LaAlTe (P4/nmm), neutral Al vacancy, Al-rich / ML-r2SCAN+rVV10 / formation energy: 0.34 eV
Ca₂Bi₂Te₂S₃ (P3̄m1), neutral vacant sulfur site, S-rich / ML-r2SCAN / formation energy: 2.69 eV
Zn₅Si₂Hg₄Ge₂Pd₄ (R3̄m), neutral vacant palladium site, Pd-rich / ML-r2SCAN / formation energy: 1.44 eV
Na₂Hf₉Ni₉Bi₁₂As₂ (C2/c), neutral vacant bismuth site, Bi-rich / ML-r2SCAN / formation energy: 2.43 eV
VB₁₂ (Fm3̄m), neutral vacant vanadium site, V-rich / ML-r2SCAN / formation energy: 3.09 eV
ScFe₂Ge₂ (I4/mmm), neutral vacant germanium site, Ge-rich / ML-r2SCAN / formation energy: 2.22 eV
Li2MgPdO4 (P2/c), neutral O vacancy, O-rich / ML-r2SCAN / formation energy: 2.54 eV
ScTiIrGa (P4mm), neutral vacant titanium site, Ti-rich / ML-r2SCAN / formation energy: 1.30 eV
SrCuBi (P6₃/mmc), neutral vacant bismuth site, Bi-rich / ML-r2SCAN+rVV10 / formation energy: 3.63 eV
C₃H₇N₃O₅ (C2/c), neutral vacant nitrogen site, N-rich / ML-r2SCAN / formation energy: 1.73 eV
Hg₃MnTe₄ (P4̄3m), neutral vacant tellurium site, Te-rich / ML-r2SCAN+rVV10 / formation energy: 1.77 eV
Zn2InSbN4 (Pmn21), neutral N vacancy, N-rich / ML-r2SCAN / formation energy: 0.67 eV
Nb3CuIr5Au (C2/m), neutral Nb vacancy, Nb-rich / ML-r2SCAN / formation energy: 3.03 eV
magnesium indium oxide (Fd3̄m), neutral vacant indium site, In-rich / ML-r2SCAN+U / formation energy: 9.36 eV
AcScO3 (Im-3), neutral O vacancy, O-rich / ML-r2SCAN / formation energy: 6.94 eV
FeAuSe₂ (Pna2₁), neutral vacant selenium site, Se-rich / ML-r2SCAN / formation energy: 1.83 eV